Surrogate-model predictions

| crystal | functional | remark | work of separation [J/m2] |
|---|---|---|---|
| Fe3Si (110)/SnO2 (100) | ML-r²SCAN+rVV10 | this method failed a lab check: work of separation | 2.85 |
| ErSb (100)/Cu2ZnSiS4 (010) | ML-r²SCAN+rVV10 | this method failed a lab check: work of separation | 0.59 |
| Fm-3m Co2FeAl(100) on P-4m2 InGaAs2(100) [zincblende (110)] | ML-r²SCAN+rVV10 | this method failed a lab check: work of separation | 2.64 |
| CaCl2 (110)/SrAgP (10-10) | ML-r²SCAN+rVV10 | - | 0.5 |
| CsICl2 (01-12)/YCuO2 (11-20) | ML-r²SCAN+rVV10 | - | 0.6 |
| P63/mcm Ti5Si3(0001) on Fm-3m Ir(111) | ML-r²SCAN+rVV10 | - | 5.21 |
| AgMg (110) on a KCl (110) substrate | ML-r²SCAN+rVV10 | this method failed a lab check: a work of adhesion's change between two substrates | 0.37 |
| Pnma Nb2C(100) on Cmcm VB(001) | ML-r²SCAN+rVV10 | - | 3.97 |
| Co2FeAl (110)/Ir3Si (110) | ML-r²SCAN+rVV10 | - | 4.92 |
| PbZrO3 (001)/UO3 (100) | ML-r²SCAN+rVV10 | - | 1.31 |
| Ba3In2O6 (001)/TaRuSb (100) | ML-r²SCAN+rVV10 | - | 1.39 |
| ScB2 (10-11)/TiW (110) [bcc (110)] | ML-r²SCAN+rVV10 | - | 4.07 |
| LiPb (10-11)/HfSiS (001) | ML-r²SCAN+rVV10 | - | 0.93 |
| I4/mcm Hf2Si(101) on Cmcm SrSn(010) | ML-r²SCAN+rVV10 | - | 1.26 |
| CoSi (110)/CoGe2 (110) | ML-r²SCAN+rVV10 | - | 3.13 |
| Ta2C (0001)/Zr5Al3C (0001) | ML-r²SCAN+rVV10 | - | 4.45 |
| MoN (11-20)/La4Ti3O12 (0001) | ML-r²SCAN+rVV10 | this method failed a lab check: work of separation | 2.37 |
| VRh3 (110)/Pt3Si (110) | ML-r²SCAN+rVV10 | - | 4.34 |
| AuZn (110)/SiC (100) [F-43m] | ML-r²SCAN+rVV10 | this method failed a lab check: work of separation | 3.63 |
| Nb5Se4 (110)/Al (110) | ML-r²SCAN+rVV10 | - | 1.05 |
| Tc (0001)/cubic CdS (110) | ML-r²SCAN+rVV10 | this method failed a lab check: work of separation | 1.96 |
| GaS (0001)/MgF2 (110) | ML-r²SCAN+rVV10 | - | 0.25 |
| Fm-3m Ir2P(100) on I-42d ZnCN2(110) | ML-r²SCAN+rVV10 | this method failed a lab check: work of separation | 1.28 |
| SrPd2 (100)/Sr2Nb5O9 (001) | ML-r²SCAN+rVV10 | - | 1.46 |
| CaZrO3 (010)/KAuO2 (010) | ML-r²SCAN+rVV10 | - | 0.52 |
| AlB2-type YSi2 (10-11)/Sr3BiN (110) | ML-r²SCAN+rVV10 | this method failed a lab check: work of separation | 0.73 |
| LaMg (100)/AlGaAs2 (001) [zincblende (100)] | ML-r²SCAN+rVV10 | this method failed a lab check: work of separation | 2.46 |
| BaPbO3 (121)/TiPtGe (110) | ML-r²SCAN+rVV10 | - | 4.22 |
| Ta3AlC2 (0001)/K2S (111) | ML-r²SCAN+rVV10 | this method failed a lab check: work of separation | 0.67 |
| P63/mmc AlTi4N3(0001) on F-43m TiPtSn(110) | ML-r²SCAN+rVV10 | this method failed a lab check: work of separation | 4.06 |
| TiN (100)/NdOBr (001) | ML-r²SCAN+rVV10 | this method failed a lab check: work of separation | 0.46 |
| Pm-3m TiIr3(100) on Pm-3m ErMg(100) | ML-r²SCAN+rVV10 | - | 4.7 |